Surrogate-model predictions

Crystal	Symmetry	System	Method	Remark	Result
alpha-GaN	-	C on Ga's site next to interstitial Ni	ML-estimated HSE06	-	association energy for C_Ga(+1) + Ni_i(+2) → C_Ga–Ni_i(+3) 0.31 eV
α-Al2O3	-	nearest-neighbor pair of substitutional zirconium on the aluminum sublattice and arsenic replacing an aluminum atom	surrogate HSE06	shallow levels aren't counted	ε(+1/-1) above the valence band maximum 5.27 eV
diamond cubic Si	Fd-3m	one O atom in place of a host Si atom paired with a single Ni interstitial at nearest-neighbour distance	estimated HSE06	-	binding energy for all-neutral constituents 0.88 eV
β-Si3N4	-	Ga replacing a Si atom next to substitutional Nb on the Si sublattice	surrogate HSE06	-	binding energy (attraction positive) for Ga_Si(-1) + Nb_Si(-1) → Ga_Si–Nb_Si(-2) -0.49 eV
SiC	-	interstitial Ti atom with charge +4, 4H	ML-estimated r2SCAN	-	rate-limiting migration barrier 2.59 eV
wurtzite AlN	-	As_Al-Ta_Al pair	estimated HSE06	-	pair binding energy at total charge 0 1.27 eV
HfZrO4	Pc	first-neighbour pair formed by Be substituting for Zr and the Fe interstitial, an ordered alloy	ML-HSE06	-	binding energy with the Fermi level at the conduction band's bottom 0.36 eV
hafnon, HfSiO4	-	Sr_Si-F_i complex	surrogate HSE06	-	binding energy, neutral complex from neutral partners 1.83 eV
zinc-blende SiGe	-	substitutional Pd on the Ge site paired with a vacancy on the Si sublattice at nearest-neighbour distance, an ordered alloy	surrogate HSE06	-	complex binding energy, Pd_Ge(-1) + v_Si(-1) → Pd_Ge–v_Si(-2) 1.68 eV
monoclinic ZrO2	-	Ca at a site normally held by Zr adjacent to substitutional Hf on the Zr site	ML-HSE06	shallow levels aren't counted	0/-2 level, VBM-referenced 1.26 eV
ceria (CeO2)	-	one Ge atom in place of a host Ce atom and a single Y atom replacing Ce side by side	surrogate HSE06	shallow levels aren't counted	position of the 0/-1 level above the VBM 0.92 eV
rhombohedral LaAlO3	-	one P atom in place of a host Al atom and one Si atom in place of a host Al atom side by side	ML-predicted HSE06	-	binding energy (positive if they attract) (P_Al(0) + Si_Al(+1) → P_Al–Si_Al(+1)) 0.14 eV
wurtzite BeO	-	nearest-neighbor pair of a S_O substitution and a N atom occupying an O site	ML-estimated HSE06	-	pair binding energy at total charge +3 0.66 eV
bulk 2H-WS2	-	nearest-neighbor pair of substitutional Se on the S sublattice and Re at a W site	ML-HSE06	-	complex binding energy, Re_W(+1) + Se_S(0) → Re_W–Se_S(+1) -0.11 eV
β-Ga2O3	-	P_O-W_Ga pair	ML-estimated HSE06	-	binding energy (positive if they attract) (between neutral defects) 1.82 eV
monoclinic HfO2	-	one W atom in place of a host Hf atom paired with the Cu_i defect at nearest-neighbour distance	ML-predicted HSE06	-	energy released by the reaction W_Hf(-1) + Cu_i(-1) + e⁻ → W_Hf–Cu_i(-3) 1.01 eV
bulk hexagonal BN	-	germanium on the boron site next to a molybdenum atom occupying a boron site	ML-HSE06	-	energy lowering upon pairing, Ge_B(+1) + Mo_B(0) → Ge_B–Mo_B(+1) 0.66 eV
α-Ge	-	one Zn atom in place of a host Ge atom as a nearest neighbour of an interstitial O atom	ML-predicted HSE06	-	binding energy of the 0 complex 0.21 eV
antiferrodistortive SrTiO3	-	vacancy of Ti next to interstitial K	ML-HSE06	-	binding energy (positive if they attract) (v_Ti(0) + K_i(+1) → v_Ti–K_i(+1)) 0.92 eV
diamond	-	one N atom in an interstitial position immediately neighbouring a vacancy on the C sublattice	ML-estimated HSE06	shallow levels aren't counted	ε(-1/-2) above the valence band maximum 4.64 eV
c-In2O3	-	chlorine atom occupying an oxygen site next to a W_In substitution	surrogate HSE06	shallow levels aren't counted	transition level above valence band (+4/+3) 2.27 eV
Y3Al5O12	-	interstitially diffusing Sb [+1], garnet	ML-estimated r2SCAN	-	kinetic barrier to long-range diffusion 0.66 eV
wurtzite ZnO	-	nearest-neighbour configuration of Cd at a site normally held by Zn and one Cu atom in place of a host Zn atom	ML-HSE06	-	pair binding energy at total charge +1 0.19 eV
hexagonal La2O3	-	C on O's site next to Sn on La's site	surrogate HSE06	shallow levels aren't counted	0/-1 ionization level above the VBM 3.3 eV
CuAu-I ordered InGaAs2	P-4m2	Re on the In site paired with a Re_In substitution, an ordered alloy	ML-predicted HSE06	-	binding energy (positive if they attract) (Re_In(0) + Re_In(+1) → Re_In–Re_In(+1)) 0.29 eV
InGaZnO4	P2/m	complex of Be at a site normally held by In and a single N interstitial at nearest-neighbour separation, an ordered alloy	ML-estimated HSE06	-	binding energy (positive if they attract) (Fermi level at the valence band's top) 1.8 eV
zinc-blende InP	-	Zr in interstitial configuration with charge +1	estimated r2SCAN	-	migration barrier 1.65 eV